{"formula": "Rb₂LiCeBr₆", "sg": "#225", "xc": "ML-r²SCAN+rVV10", "maximum on-site magnetic moment [μ_B]": 1.01}
{"formula": "Ti₅IrZn₂", "sg": "#115", "xc": "ML-r2SCAN", "maximum on-site magnetic moment [μ_B]": 0.50}
{"formula": "NiMn₂MoO₆", "sg": "#146", "xc": "ML-r²SCAN+U+rVV10", "maximum on-site magnetic moment [μ_B]": 4.1}
{"formula": "Sr₆CoFe₂WO₁₄", "sg": "#75", "xc": "ML-r²SCAN+U", "maximum on-site magnetic moment [μ_B]": 3.9}
{"formula": "Ba₃Ac₂Mg₃Co₃P₁₀O₃₅", "sg": "#2", "xc": "ML-r²SCAN+U", "maximum on-site magnetic moment [μ_B]": 2.68}
{"formula": "ZrMgNi₄", "sg": "#216", "xc": "ML-r2SCAN", "maximum on-site magnetic moment [μ_B]": 0.157}
{"formula": "Mn₂FeGe₆", "sg": "#123", "xc": "ML-r2SCAN", "maximum on-site magnetic moment [μ_B]": 3.01}
{"formula": "Si₁₅MoO₁₆Se₃S₈Cl", "sg": "#6", "xc": "ML-r2SCAN", "maximum on-site magnetic moment [μ_B]": 1.64}